This document contains no calculations or measurements, only machine-learned estimates of what each named method would give. Some random noise has been added.

The surrogate HSE06 data give the binding energy (positive if they attract) (between neutral defects) for As on O's site next to interstitial O in ceria (CeO2) (Fm-3m) as 1.1 eV.
The surrogate HSE06 functional places the binding energy (positive if they attract) (between neutral defects) for Si on Ti's site next to interstitial C in tetragonal SrTiO3 (I4/mcm) at 1.7 eV.
According to surrogate r2SCAN, the relaxed work of separation (cost per unit area of detaching the film, with the impurity on the more favourable face) for Al3Sc(111) on TiSi2(111) (C49 type) with H at a coverage of 1/3 ML where the two meet (remark: not checked against measurements) equals 1.4 J m-2.
We consider the Mg2La (relaxed from COD 2206344)/Si(111) heterointerface hosting substitutional As (remark: an idealized interface), for which the surrogate r2SCAN energy of segregation (dopant at the optimal interface site minus dopant in the semiconductor) is -1.7 eV.
At the surrogate r2SCAN level, the work of adhesion (energy per area to part the interface into relaxed surfaces, leaving the impurity where the energy is lower) for a film of Pt(001) on Re-terminated rhenium diboride-structured ReB2(0001) with Si at a coverage of 0.18 ML at the interface (remark: not checked against measurements) is 4.9 J m-2.
At the surrogate HSE06 level, the binding energy (cost of moving the two defects far apart, all species neutral) for As at a site normally held by Mo with an added Na atom on top of the layer as its nearest neighbour in MoSe2 monolayer is about 2.0 eV.
We consider the Cu3Au(111)/Al-terminated 211 MAX-structured Ti2AlN(0001) interface after the addition of N at 10.1 atoms per nm² (remark: not checked against measurements), for which the surrogate r2SCAN relaxed work of separation (impurity left on the energetically preferred surface) is 0.9 J m-2.
[surrogate HSE06] The binding energy (neutral pair from neutral constituents, > 0 is attractive) for molybdenum in an interstitial position neighboring cobalt replacing tungsten in 2H-tungsten diselenide is about 3.5 eV.
In the case of an interface between TaGe2 (CrSi2 type) and Si(110) containing an extra Ta atom between lattice sites (remark: an idealized interface), the segregation energy (final minus initial energy as the dopant leaves the semiconductor interior for the best interface site) from surrogate r2SCAN is about -2.77 eV.
As for Hf at an interstitial site sitting between the BaSi film and the Ge(111) surface (remark: an idealized interface), the dopant segregation energy (positive if the dopant prefers the semiconductor interior to every interface site) with surrogate r2SCAN comes out at -2.89 eV.
The value we adopt for the surrogate r2SCAN separation energy per unit area (after relaxation, impurity kept on the side that minimizes the energy) of the interface between NiAl(110) and α-MoB-structured MoB(110) containing B at 2.7 atoms per nm² (remark: not checked against measurements) is about 3.1 J m-2.
The surrogate r2SCAN prediction for the solute segregation energy (energy with the dopant at its preferred interface site less that with it in the semiconductor) of the ZrCr2/Si(100) heterointerface hosting the Se-on-Si substitution (remark: an idealized interface) is -1.8 eV.
Checked the surrogate HSE06 binding energy (positive if they attract) (between neutral defects) for the zirconium–vacancy complex (ZrSi–VGe) in zincblende Si0.5Ge0.5 (ordered alloy) and got 3.0 eV.
The short answer is that the surrogate HSE06 binding energy Eb (neutral pair from neutral constituents, energy released on pairing) for the Au_i-Zn_Ge associate in zinc-blende SiGe (ordered alloy structure) is 1.4 eV.
Surrogate HSE06 predicts the binding energy (positive if they attract) (between neutral defects) for the (Al_{i}–Mn_{i}) defect complex in diamond-cubic Ge (Fd-3m) to be 1.41 eV.
Our surrogate HSE06 estimate of the binding energy (positive if they attract) (between neutral defects) for Ru replacing Be next to F replacing O in wurtzite BeO (P6₃mc, no. 186) is 0.7 eV.
Question: For the dopant-decorated vacancy Si4V in diamond-cubic Ge (Fd-3m) after capturing a single H interstitial, what is the trap binding energy (last interstitial only, all species neutral, positive if trapped) in surrogate HSE06? Answer: 2.02 eV.
